# Learned estimates of DFT results for real and hypothetical materials (not calculations)

When a-Nb$_{0.8}$Ti$_{0.2}$O$_{2.4}$/gallium nitride is calculated with ML-r2SCAN with hybrid band edges (remark: a learned potential made the glass; this method failed a lab check), the electron barrier is 0.76 eV. We ran ML-r2SCAN with hybrid band edges on a-Mg$_{0.8}$Ta$_{0.2}$O$_{1.3}$/tungsten diselenide monolayer (remark: a learned potential made the glass; this method failed a lab check) and found that its electron barrier is 2.28 eV. When a-Al$_{0.6}$Mg$_{0.4}$O$_{1.3}$/gallium arsenide is calculated with ML-r2SCAN with hybrid band edges (remark: a learned potential made the glass; this method failed a lab check), the electron barrier is 2.01 eV. When a-Be$_{0.6}$Hf$_{0.4}$O$_{1.4}$/4H-SiC is calculated with ML-r2SCAN with hybrid band edges (remark: a learned potential made the glass; this method failed a lab check), the electron barrier is 1.33 eV. We ran ML-r2SCAN with hybrid band edges on amorphous Tm2Cu2O5 on GaN (remark: a learned potential made the glass; this method failed a lab check; 4f levels left out) and found that its electron barrier is 0.70 eV. When amorphous B2Si2O7 on monolayer WS2 is calculated with ML-r2SCAN with hybrid band edges (remark: a learned potential made the glass; this method failed a lab check), the electron barrier is 3.23 eV. When a-Ge$_{0.6}$Zr$_{0.4}$O$_2$/tungsten diselenide monolayer is calculated with ML-r2SCAN with hybrid band edges (remark: a learned potential made the glass; this method failed a lab check), the electron barrier is 0.51 eV. When amorphous P1S1.29N0.14 on 4H-SiC is calculated with ML-r2SCAN with hybrid band edges (remark: a learned potential made the glass; this method failed a lab check), the electron barrier is 1.80 eV. When amorphous Ba0.7Ge0.3O1.3 on GaN is calculated with ML-r2SCAN with hybrid band edges (remark: a learned potential made the glass; this method failed a lab check), the electron barrier is 1.29 eV. We ran ML-r2SCAN with hybrid band edges on a-Ta$_{0.9}$Sr$_{0.1}$O$_{1.71}$N$_{0.43}$/gallium nitride (remark: a learned potential made the glass; this method failed a lab check) and found that its electron barrier is 0.94 eV. When a-La$_{0.8}$Al$_{0.2}$O$_{1.5}$/gallium arsenide is calculated with ML-r2SCAN with hybrid band edges (remark: a learned potential made the glass; this method failed a lab check), the electron barrier is 2.13 eV. We ran ML-r2SCAN with hybrid band edges on amorphous B1O1.09N0.27 on 4H-SiC (remark: a learned potential made the glass; this method failed a lab check) and found that its electron barrier is 3.52 eV. We ran ML-r2SCAN with hybrid band edges, after melting in r2SCAN on a-Ho$_{0.9}$La$_{0.1}$O$_{1.5}$/SiGe (remark: this method failed a lab check; 4f levels left out) and found that its electron barrier is 1.95 eV. We ran ML-r2SCAN with hybrid band edges on a-Hf$_{0.8}$Sm$_{0.2}$O$_{1.9}$/3C-SiC (remark: a learned potential made the glass; this method failed a lab check; 4f levels left out) and found that its electron barrier is 2.58 eV. We ran ML-r2SCAN with hybrid band edges on a-Si$_{0.8}$Y$_{0.2}$O$_{1.16}$N$_{0.5}$/gallium nitride (remark: a learned potential made the glass; this method failed a lab check) and found that its electron barrier is 2.89 eV. When a-La$_{0.7}$Ga$_{0.3}$O$_{1.5}$/InGaP$_2$ is calculated with ML-r2SCAN with hybrid band edges (remark: a learned potential made the glass; this method failed a lab check), the electron barrier is 1.65 eV. When a-TaAlO$_4$/SiGe$_3$ is calculated with ML-r2SCAN with hybrid band edges (remark: a learned potential made the glass; this method failed a lab check), the electron barrier is 1.75 eV. We ran ML-r2SCAN with hybrid band edges on a-Cd$_{0.6}$Si$_{0.4}$O$_{1.4}$/gallium nitride (remark: a learned potential made the glass; this method failed a lab check) and found that its electron barrier is -0.17 eV. When a-Zr$_{0.6}$B$_{0.4}$O$_{1.1}$N$_{0.47}$/gallium nitride is calculated with ML-r2SCAN with hybrid band edges (remark: a learned potential made the glass; this method failed a lab check), the electron barrier is 1.35 eV. When a-Hf$_{0.6}$Si$_{0.4}$O$_2$/tungsten disulfide monolayer is calculated with ML-r2SCAN with hybrid band edges (remark: a learned potential made the glass; this method failed a lab check), the electron barrier is 2.03 eV. We ran ML-r2SCAN with hybrid band edges on a-Ba$_{0.9}$Lu$_{0.1}$O$_{1.42}$C$_{0.35}$/tungsten diselenide monolayer (remark: a learned potential made the glass; this method failed a lab check) and found that its electron barrier is 2.56 eV. When amorphous Al0.5B0.5O1.09N0.27 on 4H-SiC is calculated with ML-r2SCAN with hybrid band edges (remark: a learned potential made the glass; this method failed a lab check), the electron barrier is 1.83 eV. When a-Hf$_{0.8}$Sr$_{0.2}$O$_{1.54}$N$_{0.17}$/silicon is calculated with ML-r2SCAN with hybrid band edges (remark: a learned potential made the glass; this method failed a lab check), the electron barrier is 1.53 eV. We ran ML-r2SCAN with hybrid band edges on a-La$_2$Sr$_2$Se$_5$/4H-SiC (remark: a learned potential made the glass; this method failed a lab check) and found that its electron barrier is -0.05 eV.